Learned estimates of DFT results for possibly hypothetical materials

trigonal RuCo2Tc (P3m1) by ML-DFT-r2SCAN => incompressibility 254 GPa